Surrogate-model predictions

compound, theory, remark, interfacial work of separation [J m-2]
film of MgCu2-type YNi2 (111) on NaCl-type LiI (100), estimated r²SCAN+rVV10, this method failed a lab check: work of separation, 0.95
Pm-3m LaPb3(110) on Pm-3n Nb3Ge(110), estimated r²SCAN+rVV10, -, 2.89
Au (111)/Li2CO3 (001) stack, estimated r²SCAN+rVV10, this method failed a lab check: a work of adhesion's change between two substrates, 0.44
film of TiAl3-type NbGa3 (001) on cubic RuAl (111), estimated r²SCAN+rVV10, -, 4.28
film of cubic RhSi (100) on hexagonal MoP (10-11), estimated r²SCAN+rVV10, -, 3.05
I-42d AgAlTe2(110) on R-3m Sb2Te2Se(0001), estimated r²SCAN+rVV10, -, 0.21
film of orthorhombic InS (010) on monoclinic ZnAs2 (010), estimated r²SCAN+rVV10, -, 0.69
film of hexagonal WC (11-20) on orthorhombic RuP2 (001), estimated r²SCAN+rVV10, this method failed a lab check: work of separation, 4.42
P63/mmc Ru(10-10) on Pnma HfSi(210), estimated r²SCAN+rVV10, -, 4.27
film of orthorhombic Sb2Se3 (100) on tetragonal SrTiN2 (001), estimated r²SCAN+rVV10, -, 0.48
P31c Si3N4(10-10) on Pnma NaMgF3(001), estimated r²SCAN+rVV10, -, 2.29
film of trigonal Te (10-10) on SiC (110) (F-43m), estimated r²SCAN+rVV10, -, 1.32